Estimated by a model fitted to DFT

formula; symmetry; case; method; remark; result
cubic BAs; F-43m; single Li interstitial adjacent to one P atom in place of a host B atom; surrogate HSE06; -; binding energy (positive if they attract) (between neutral defects) 0.59 eV
wurtzite GaN; -; complex of substitutional Mg on the Ga site and Y at a site normally held by Ga at nearest-neighbour separation; ML-estimated HSE06; shallow levels aren't counted; transition level above valence band (0/-1) 0.21 eV